Lu4Be3O9 (Pnn2); ML-DFT-r2SCAN; ΔHf: -3.43 eV atom⁻¹